Surrogate-model predictions for real and hypothetical materials (not first-principles results).

ML-DFT-r2SCAN run on HfAg2Ga in P4/mmm finished: bare intraband plasma frequency ħω_p = 5.47 eV
ML-DFT-r2SCAN run on Nb2Au5CuB2 in P4/mbm finished: bare intraband plasma frequency ħω_p = 4.29 eV